Surrogate-model predictions

When an interstitial vanadium atom paired with an interstitial sodium atom in 4H-SiC is calculated with ML-hybrid DFT (HSE06), the pair binding energy (> 0 is attractive) for p-type limit, E_F = E_v is -1.03 eV. When C on Al's site next to interstitial Cu in α-Al2O3 is calculated with surrogate HSE06, the neutral-state association energy is 5.49 eV. We ran ML-predicted HSE06 on the Ga_Si-Sn_Si pair in α-quartz SiO2 [P3221] (remark: shallow levels aren't counted) and found that its E(-1/-2) − E_VBM is 7.29 eV. We ran ML-predicted HSE06 on substitutional Cd on the Sn site immediately neighbouring Mo at a site normally held by Sn in rutile SnO2 and found that its stabilization energy of the pair in Cd_Sn(-1) + Mo_Sn(+2) → Cd_Sn–Mo_Sn(+1) is 1.5 eV.